Machine-learning estimates, not calculations

Compound; Theory; Remark; Work of separation W_sep [J/m²]
Immm K₂PtS₂(011)/Pna2₁ ZnGeN₂(010) interface; estimated r2SCAN+rVV10; -; 0.6
P63/mmc MoTe2(0001) on R-3m RbHoS2(0001); estimated r2SCAN+rVV10; -; 0.2
Pm3̄m VTc(110)/P3₁21 AlPO₄(0001) interface; estimated r2SCAN+rVV10; this method failed a lab check: work of separation; 1.8
Pnma PtSi(101) on P6/mmm HfB2(11-20); estimated r2SCAN+rVV10; -; 3.6
Pm-3m HfIr3(110) on P4/mbm Ta3B2(100); estimated r2SCAN+rVV10; -; 6.5
Cmcm ScGe(010)/Fm3̄m PbS(111) interface; estimated r2SCAN+rVV10; this method failed a lab check: work of separation; 1.2
Pm3̄m LuPd(110)/P6₃/mmc Co(101̄1) interface; estimated r2SCAN+rVV10; -; 3.1
Fm3̄m Ir(100)/F4̄3m CdS(110) interface; estimated r2SCAN+rVV10; this method failed a lab check: work of separation; 2.2
P3̄m1 TiTe₂(0001)/Pm3̄m Ti₃AlC(111) interface; estimated r2SCAN+rVV10; -; 1.8
R-3 CaSnO3(0001) on P63/mmc WS2(0001); estimated r2SCAN+rVV10; -; 0.5
F4̄3m CuCl(110)/R3̄m Bi₂GeTe₄(0001) interface; estimated r2SCAN+rVV10; -; 0.3
Fm3̄m HoS(100)/Pbam Y₄C₅(010) interface; estimated r2SCAN+rVV10; -; 1.5